Estimated by a model fitted to DFT

monoclinic hafnium oxide, pair made of a substitutional fluorine impurity at the oxygen site and a vanadium interstitial by ML-estimated HSE06 -> binding energy E<sub>b</sub> (F<sub>O</sub><sup>+1</sup> + vanadium<sub>i</sub><sup>+3</sup> → (F<sub>O</sub>–vanadium<sub>i</sub>)<sup>+4</sup>, positive = bound) -0.67 eV
α-Al2O3 (R-3c), substitutional Mg on the Al site in the first coordination shell of the Fe-on-Al substitution by estimated HSE06 -> binding energy when E_F lies at the conduction band's bottom -0.85 eV
4H-SiC, single N interstitial and a single K interstitial on neighbouring sites by estimated HSE06 (remark: shallow levels aren't counted) -> thermodynamic charge transition level (+1/0) from the valence band 1.29 eV